Surrogate-model predictions

1. wurtzite BeO, S in place of one O atom beside a Nb_Be substitution: ML-estimated HSE06 pair binding energy for a Fermi level at mid-gap 0.81 eV